A fitted model's guesses for known or invented materials (not simulated directly)

orthorhombic K₂Ag₂HfS₄ (potassium silver hafnium sulfide) in C222 | ML-r²SCAN+rVV10 (remark: without LO-TO splitting) | highest zone-center phonon frequency: 381 cm⁻¹
monoclinic MgB₂RuWO₇ in Cc | ML-r²SCAN+U (remark: without LO-TO splitting) | highest zone-center phonon frequency: 1164 cm⁻¹
monoclinic LuCuSe₂ (lutetium copper selenide) in C2/m | ML-r2SCAN (remark: without LO-TO splitting) | highest zone-center phonon frequency: 210 cm⁻¹
orthorhombic CaNiTa₂N₄ (calcium nickel tantalum nitride) in Cmcm | ML-r2SCAN (remark: without LO-TO splitting) | highest zone-center phonon frequency: 798 cm⁻¹
tetragonal Ba₈Hf₃Ta₄O₂₄ (barium hafnium tantalum oxide) in I4/mmm | ML-r2SCAN (remark: without LO-TO splitting) | highest zone-center phonon frequency: 851 cm⁻¹
orthorhombic CaMg₃O₄ (calcium magnesium oxide) in Ama2 | ML-PBEsol+U (remark: without LO-TO splitting) | highest zone-center phonon frequency: 619 cm⁻¹
triclinic RbNa₃ZrMo₃S₇ in P-1 | ML-r2SCAN (remark: without LO-TO splitting) | highest zone-center phonon frequency: 398 cm⁻¹
orthorhombic Sr₈Se₄SO₃ in Pmn2₁ | ML-r²SCAN+rVV10 (remark: without LO-TO splitting) | highest zone-center phonon frequency: 409 cm⁻¹